Estimated by a model fitted to DFT

compound & theory & remark & work of interfacial separation per unit area [J m-2] \\
\hline
IrO2(100) (rutile structure)–Pb(001) interface & ML-estimated r²SCAN+rVV10 & this method has passed no lab check, and failed one on pairs that react & 1.73 \\